| Formula | Symmetry | Case | Theory | Remark | Result |
|---|---|---|---|---|---|
| MoCo on top of a-HfO2 | - | - | ML-r2SCAN | a learned potential made the glass; this method failed a lab check | effective work function 4.06 eV |
| triclinic ordered AgTe1.5S3.5 | P-1 | (101) face | ML-r2SCAN | - | IP 5.39 eV |
| amorphous Hf67Zr19Ti10Al4 oxide | - | - | ML-r²SCAN+rVV10 | a learned potential made the glass | dens. 8.04 g cm⁻³ |
| rhombohedral Sn3Ni10Fe12Ga3Zr | R3 | - | ML-r²SCAN+rVV10, quasi-harmonic to first order | - | direction-averaged linear expansion coefficient αL(300 K) computed with the r2SCAN functional 11.9 ×10⁻⁶ K⁻¹ |